Predictions of a model fitted to DFT for known or invented materials (not calculations).

When Ni3C(11-23) (R-3c)/Si(100) (Fd-3m) is calculated with ML-r²SCAN+rVV10 (remark: this method failed a lab check), the interfacial work of separation is 3.8 J/m².
When Mo(110) (Im-3m)/TaN(11-20) (P-6m2) is calculated with ML-r²SCAN+rVV10 (remark: this method failed a lab check), the interfacial work of separation is 4.7 J/m².
When Pm-3m LiTl(100) on Pnma YF3(101) is calculated with ML-r²SCAN+rVV10 (remark: this method failed a lab check), the interfacial work of separation is 0.6 J/m².
We ran ML-r²SCAN+rVV10 on Ni3P(110) (I-4)/La2Hf2O7(110) (Fd-3m) (remark: this method failed a lab check) and found that its interfacial work of separation is 0.9 J/m².
When MgSiN2(100) (Pna21)/ZrSiS(001) (P4/nmm) is calculated with ML-r²SCAN+rVV10 (remark: this method failed a lab check), the interfacial work of separation is 0.8 J/m².
When Cmcm ScGe2(001) on P21/c ZrO2(11-1) is calculated with ML-r²SCAN+rVV10 (remark: this method failed a lab check), the interfacial work of separation is 1.1 J/m².
When P-3m1 SrMg2As2(10-11) on I-42m Cu2CdSnS4(103) is calculated with ML-r²SCAN+rVV10 (remark: this method failed a lab check), the interfacial work of separation is 0.8 J/m².
We ran ML-r²SCAN+rVV10 on V6Si5(010) (Ibam)/MoSe2(0001) (P63/mmc) (remark: this method failed a lab check) and found that its interfacial work of separation is 0.8 J/m².
We ran ML-r²SCAN+rVV10 on P63/mmc Cr2AlC(10-10) on Pca21 HfO2(110) (remark: this method failed a lab check) and found that its interfacial work of separation is 1.4 J/m².
When P42/mnm IrO2(100) on P42/nmc ZrO2(001) is calculated with ML-r²SCAN+rVV10 (remark: this method failed a lab check), the interfacial work of separation is 2.7 J/m².
We ran ML-r²SCAN+rVV10 on Al(110) (Fm-3m)/GaAs(111)B (F-43m), coincidence cell 4 (remark: this method failed a lab check) and found that its interfacial work of separation is 1.5 J/m².
We ran ML-r²SCAN+rVV10 on Nb(110) (Im-3m)/SrBi2O4(100) (C2/m) (remark: this method failed a lab check) and found that its interfacial work of separation is 1.4 J/m².
When Ta2Si(112) (I4/mcm)/BaMg2Bi2(0001) (P-3m1) is calculated with ML-r²SCAN+rVV10 (remark: this method failed a lab check), the interfacial work of separation is 1.9 J/m².
We ran ML-r²SCAN+rVV10 on I4/mmm Rb2HgO2(001) on P63/mmc Ti(0001), fit 3 (remark: this method failed a lab check) and found that its interfacial work of separation is 1.9 J/m².
When Tc(0001) (P63/mmc)/MgO(100) (Fm-3m), coincidence cell 2 is calculated with ML-r²SCAN+rVV10 (remark: this method failed a lab check), the interfacial work of separation is 0.9 J/m².
We ran ML-r²SCAN+rVV10 on La2O3(0001) (P-3m1)/Pb2ZrTiO6(110) (I4mm) [perovskite (100)] (remark: this method failed a lab check) and found that its interfacial work of separation is 1.6 J/m².
When HfRu(110) (Pm-3m)/Ga2O3(100) (C2/m) is calculated with ML-r²SCAN+rVV10 (remark: this method failed a lab check), the interfacial work of separation is 2.1 J/m².
When GeO2(10-11) (P3121)/Ga2O3(01-12) (R-3c) is calculated with ML-r²SCAN+rVV10 (remark: this method failed a lab check), the interfacial work of separation is 1.9 J/m².
When IrO2(110) (P42/mnm)/TiO2(110) (P42/mnm) is calculated with ML-r²SCAN+rVV10 (remark: this method failed a lab check), the interfacial work of separation is 1.3 J/m².
We ran ML-r²SCAN+rVV10 on AgBr(111) (Fm-3m)/AgScSe2(0001) (P-3m1) (remark: this method failed a lab check) and found that its interfacial work of separation is 1.0 J/m².
We ran ML-r²SCAN+rVV10 on P-43m Cu3TaTe4(100) on P63/mmc MoSe2(0001), fit 2 (remark: this method failed a lab check) and found that its interfacial work of separation is 0.4 J/m².
When CsO(011) (Immm)/TiO2(101) (I41/amd) is calculated with ML-r²SCAN+rVV10 (remark: this method failed a lab check), the interfacial work of separation is 0.5 J/m².
When Lu2Ti2O7(100) (Fd-3m)/RbCl(100) (Fm-3m) is calculated with ML-r²SCAN+rVV10 (remark: this method failed a lab check), the interfacial work of separation is 0.6 J/m².
We ran ML-r²SCAN+rVV10 on SrF2(111) (Fm-3m)/CdTe(110) (F-43m), coincidence cell 2 (remark: this method failed a lab check) and found that its interfacial work of separation is 0.3 J/m².
When TaO2(100) (P42/mnm)/Rb2Te(111) (Fm-3m) is calculated with ML-r²SCAN+rVV10 (remark: this method failed a lab check), the interfacial work of separation is 0.4 J/m².
When NdBO3(011) (Pnma)/SiC2N4(110) (Pn-3m) is calculated with ML-r²SCAN+rVV10 (remark: this method failed a lab check), the interfacial work of separation is 0.6 J/m².
When ThCu2P2(0001) (P-3m1)/BaSnO3(100) (Pm-3m) is calculated with ML-r²SCAN+rVV10 (remark: this method failed a lab check), the interfacial work of separation is 1.2 J/m².
When BaF2(110) (Fm-3m)/BaMg2Bi2(0001) (P-3m1) is calculated with ML-r²SCAN+rVV10 (remark: this method failed a lab check), the interfacial work of separation is 0.8 J/m².
When RuB2(001) (Pmmn)/SiO2(01-11) (P3221) is calculated with ML-r²SCAN+rVV10 (remark: this method failed a lab check), the interfacial work of separation is 1.8 J/m².
We ran ML-r²SCAN+rVV10 on LiTa3O8(010) (C2/c)/RuGe(100) (P213) (remark: this method failed a lab check) and found that its interfacial work of separation is 1.1 J/m².
We ran ML-r²SCAN+rVV10 on GeSe(100) (Pnma)/HfSiO4(101) (I41/amd) (remark: this method failed a lab check) and found that its interfacial work of separation is 0.7 J/m².
When P-421m BaTe3(001) on I-43m Ca4Al6O13(100) is calculated with ML-r²SCAN+rVV10 (remark: this method failed a lab check), the interfacial work of separation is 0.5 J/m².